Machine-learning estimates, not calculations

At the ML-estimated HSE06 level, Sb on Al's site next to Ti on Al's site in zinc-blende AlAs (F-43m) shows a complex binding energy (> 0 is attractive) for $\mathrm{Sb_{Al}}^{0}$ + $\mathrm{Ti_{Al}}^{1-}$ → ($\mathrm{Sb_{Al}}$-$\mathrm{Ti_{Al}}$)$^{1-}$ of 0.23 eV.